Surrogate-model predictions for materials that may not exist (not calculations)

formula & space group & method & result \\
\hline
Ca$_{6}$Hg$_{2}$C$_{4}$I$_{3}$Cl & No. 2 & ML-r²SCAN & m$_{h}$* 1.66 m₀ \\
cubic KCl(100)/orthorhombic Rb$_{2}$PtS$_{2}$(001) stack & - & ML-r²SCAN+rVV10 with HSE06 band edges & band offset VBM(KCl) − VBM(Rb$_{2}$PtS$_{2}$) -3.84 eV \\